compound	space group	case	functional	result
CaZrLi₄In₂	P6̄m2	-	ML-r2SCAN	bulk modulus 35.9 GPa
CaLiTiS₃	Cmcm	temp. 300 K	ML-r2SCAN	isotopically pure lattice thermal conductivity 3.6 W/(m K)